Estimated by a model fitted to DFT

estimated HSE06 gives Ge on Zn's site next to O on Zn's site in wurtzite ZnO (P63mc) (remark: shallow levels aren't counted) a donor level (+/0) above E_v of 1.67 eV.
ML-r2SCAN gives Cu(i) diffusion in ordered ferroelectric HZO (charge state -1) a migration barrier of 1.2 eV.
surrogate HSE06 gives a Sc–C defect pair (Sc(C)–C(Si)) in 4H-silicon carbide an E_bind ((C(Si)-Sc(C))^{+} formed from C(Si)^{0} + Sc(C)^{+}, positive = bound) of 2.47 eV.
surrogate HSE06 predicts that O on Si's site next to interstitial Ni in diamond cubic Si (Fd-3m) (remark: shallow levels aren't counted) has an acceptor level (0/-) above E_v of 0.98 eV.